These calculated values have been blurred a little, so none is exact

| compound | space group | case | theory | remark | result |
|---|---|---|---|---|---|
| zincblende Si₀.₅Ge₀.₅ | - | Hᵢ–P(Ge), an ordered alloy | approximate HSE06 | at or just beyond a band edge in HSE06 | transition level ε(2+/0) measured from the VBM -0.44 eV |
| 4H-SiC | No. 186 | Ga(Si)–Cl(C) | approximate HSE06 | - | transition level ε(−/2−) measured from the VBM 3.12 eV |
| monoclinic HfO2 | P21/c | Mg on Hf's site next to Si on Hf's site | approximate HSE06 | some electrons of Mg_Hf–Si_Hf(-3) may be the host's own; some electrons of Mg_Hf–Si_Hf(-4) may be the host's own; Mg_Hf–Si_Hf(-4) may not be converged | transition level ε(3−/4−) measured from the VBM 5.87 eV |
| InGaZnO4 | P2/m | Zn on Ga's site next to Zn on Ga's site, an ordered alloy | approximate HSE06 | - | transition level ε(−/2−) measured from the VBM 0.95 eV |
| wurtzite AlN | - | Nᵢ–Ga(Al) | approximate HSE06 | - | transition level ε(3+/2+) measured from the VBM -0.08 eV |
| bromellite (BeO) | - | F(O)–F(O) | approximate HSE06 | - | transition level ε(2+/0) measured from the VBM 6.51 eV |
| monoclinic ZrO₂ | - | Oᵢ–Nb(Zr) | approximate HSE06 | Nb_Zr–O_i(+1) is lower with its parts further apart | transition level ε(2+/+) measured from the VBM 1.24 eV |
| zincblende AlAs | - | V(As)–Si(Al) | approximate HSE06 | Si_Al–v_As can rearrange into a lower defect | transition level ε(2+/0) measured from the VBM 0.77 eV |
| wurtzite ZnO | No. 186 | V(Zn)–S(O) | approximate HSE06 | S_O–v_Zn(+4) can rearrange into a lower defect; S_O–v_Zn(+4) may not be converged; S_O–v_Zn can rearrange into a lower defect | transition level ε(4+/+) measured from the VBM 0.49 eV |
| ordered Hf₀.₅Zr₀.₅O₂ | No. 7 | V(O)–La(Hf), an ordered alloy | approximate HSE06 | - | transition level ε(2+/+) measured from the VBM 0.3 eV |
| bixbyite In₂O₃ | - | Mo(In)–Al(In) | approximate HSE06 | - | transition level ε(3+/2+) measured from the VBM 1.83 eV |
| α-Al2O3 | R-3c | C on O's site next to La on Al's site | approximate HSE06 | C_O–La_Al(-2) has rearranged away from the named sites | transition level ε(−/2−) measured from the VBM 5.42 eV |
| α-GaN | - | Li(Ga)–As(N) | approximate HSE06 | As_N–Li_Ga(+2) can rearrange into a lower defect; As_N–Li_Ga(+2) has rearranged away from the named sites; As_N–Li_Ga can rearrange into a lower defect | transition level ε(2+/+) measured from the VBM 1.42 eV |
| cuprite (Cu₂O) | - | V(Cu)–V(Cu) | approximate HSE06 | the host may rearrange around v_Cu–v_Cu(-1) | transition level ε(−/2−) measured from the VBM 1.23 eV |
| cubic Sc₂O₃ | - | F(O)–F(O) | approximate HSE06 | - | transition level ε(−/2−) measured from the VBM 5.56 eV |
| anatase TiO₂ | - | Y(Ti) | approximate HSE06 | the host may rearrange around Y_Ti(+1) | transition level ε(+/0) measured from the VBM 0.65 eV |
| alpha-quartz GeO2 | P3121 | Hf on Ge's site next to Si on Ge's site | approximate HSE06 | - | transition level ε(+/0) measured from the VBM 0.23 eV |
| zincblende GaP | No. 216 | Hᵢ–O(P) | approximate HSE06 | - | transition level ε(2+/0) measured from the VBM 0.36 eV |
| β-Si3N4 | P63/m | N vacancy | approximate HSE06 | - | transition level ε(−/2−) measured from the VBM 4.58 eV |
| hafnon (HfSiO₄) | - | P(Si)–B(Si) | approximate HSE06 | some electrons of B_Si–P_Si(-4) may be the host's own; B_Si–P_Si(-4) may not be converged | transition level ε(2−/4−) measured from the VBM 6.98 eV |
| rutile SnO₂ | - | Ta(Sn)–Sb(Sn) | approximate HSE06 | at or just beyond a band edge in HSE06 | transition level ε(2+/0) measured from the VBM 3.19 eV |
| rocksalt MgO | - | V(Mg)–Sc(Mg) | approximate HSE06 | - | transition level ε(2+/+) measured from the VBM 0.21 eV |
| diamond cubic Si | No. 227 | Clᵢ–Se(Si) | approximate HSE06 | - | transition level ε(+/0) measured from the VBM 0.92 eV |
| zinc-blende GaAs | F-43m | Cu on Ga's site next to a vacancy of As | approximate HSE06 | - | transition level ε(+/−) measured from the VBM 0.39 eV |
| 2H-WSe2 | P63/mmc | Cl on Se's site next to Mo on W's site | approximate HSE06 | - | transition level ε(+/0) measured from the VBM 0.6 eV |
| cubic Y₂O₃ | - | Ge(Y) | approximate HSE06 | - | transition level ε(+/−) measured from the VBM 3.17 eV |
| beta-Ga₂O₃ | No. 12 | Fe(Ga)–Ca(Ga) | approximate HSE06 | - | transition level ε(+/0) measured from the VBM 0.75 eV |
| C | Fd-3m | Si on C's site next to a vacancy of C | approximate HSE06 | - | transition level ε(+/0) measured from the VBM 0.56 eV |
| h-BN | - | O(N) | approximate HSE06 | - | acceptor ionization energy (0/−) 5.25 eV |
| CaF2 | Fm-3m | interstitial F next to interstitial H | approximate HSE06 | - | transition level ε(0/2−) measured from the VBM 6.71 eV |
| sinoite (Si₂N₂O) | - | V(N)–Al(Si) | approximate HSE06 | Al_Si–v_N(+2) can rearrange into a lower defect; Al_Si–v_N can rearrange into a lower defect | transition level ε(2+/0) measured from the VBM 1.24 eV |
| 2H-MoS₂ | No. 194 | V(Mo)–Ta(Mo) | approximate HSE06 | Ta_Mo–v_Mo(-3) may not be converged | transition level ε(2−/3−) measured from the VBM 1.69 eV |